calcium magnesium zinc oxide Ca7MgZn8O16 [Cm], neutral Ca-site vacancy, Ca-rich
functional: ML-r2SCAN meta-GGA
defect formation enthalpy ΔH_f: 8.32 eV

Sr2Bi2O2Se3 [C2/m], neutral Bi vacancy, Bi-rich
functional: ML-r2SCAN meta-GGA
defect formation enthalpy ΔH_f: 3.58 eV

Ni-Zn compound NiZn3 [P42/mnm], neutral Zn-site vacancy, Zn-rich
functional: ML-r2SCAN meta-GGA
defect formation enthalpy ΔH_f: 1.09 eV

Li-Ca-Pd compound Li9CaPd5 [Fd-3m], neutral Ca-site vacancy, Ca-rich
functional: ML-r2SCAN meta-GGA
defect formation enthalpy ΔH_f: 2.52 eV

lanthanum nickel zinc germanide La3Ni2Zn2Ge4 [Immm], neutral La-site vacancy, La-rich
functional: ML-r2SCAN meta-GGA
defect formation enthalpy ΔH_f: 4.40 eV

protactinium uranium oxide Pa2UO7 [R-3m], neutral U-site vacancy, U-rich
functional: ML-r2SCAN meta-GGA
defect formation enthalpy ΔH_f: 7.62 eV

bismuth gadolinium oxide BiGd3O6 [Pca21], neutral Gd-site vacancy, Gd-rich
functional: ML-r2SCAN meta-GGA
defect formation enthalpy ΔH_f: 10.62 eV

Al3 As5 C2 Fe2 V6 [P4mm], neutral As-site vacancy, As-rich
functional: ML-r2SCAN meta-GGA
defect formation enthalpy ΔH_f: 1.99 eV

Ti-Fe-Ni compound Ti5Fe4Ni [P4/mmm], neutral Fe-site vacancy, Fe-rich
functional: ML-r2SCAN meta-GGA
defect formation enthalpy ΔH_f: 1.43 eV

scandium molybdenum nitride Sc2MoN4 [P4/nmm], neutral N-site vacancy, N-rich
functional: ML-r2SCAN meta-GGA
defect formation enthalpy ΔH_f: 0.69 eV

barium niobium oxide BaNb4O6 [P4/mmm], neutral Nb-site vacancy, Nb-rich
functional: ML-r2SCAN meta-GGA
defect formation enthalpy ΔH_f: 1.97 eV

Sr4Be2V2O11 [P31c], neutral O vacancy, O-rich
functional: ML-r2SCAN+U
defect formation enthalpy ΔH_f: 4.21 eV